These calculated values have been blurred a little, so none is exact

When Al substituting for Hf complexed with Zr substituting for Hf (Al_Hf–Zr_Hf) in monoclinic HfO2 is calculated with approximate DFT-HSE06, the (0/-1) level's depth below the conduction band minimum is 4.76 eV. We ran approximate DFT-HSE06 on interstitial Fe (Fe_i) diffusion in SiC (P6_3mc, #186) (4H, q=0, unpaired electrons: 2) and found that its energy barrier for migration within the (0 0 1) plane is 2.21 eV. We ran approximate DFT-HSE06 on Ca on Ga's site next to a vacancy of Ga in wurtzite GaN (P63mc) (remark: Ca_Ga–v_Ga(+1) can rearrange into a lower defect; the host may rearrange around Ca_Ga–v_Ga(+1); the host may rearrange around Ca_Ga–v_Ga(0); Ca_Ga–v_Ga can rearrange into a lower defect) and found that its (+1/0) level relative to the valence band maximum is 0.82 eV. When Cl substituting for O complexed with Si substituting for Al (Cl_O–Si_Al) in alpha-Al2O3 (R-3c, #167) is calculated with approximate DFT-HSE06 (remark: Cl_O–Si_Al(-2) has rearranged away from the named sites; the host may rearrange around Cl_O–Si_Al(-2); the host may rearrange around Cl_O(-1); some electrons of Si_Al(-3) may be the host's own), the pairing energy (Fermi energy at the conduction band edge, positive if bound) is 1.68 eV. We ran approximate DFT-HSE06 on Zn substituting for Ga complexed with Zn substituting for Ga (Zn_Ga–Zn_Ga) in β-Ga2O3 (C2/m, #12) and found that its (-1/-2) level relative to the valence band maximum is 1.89 eV.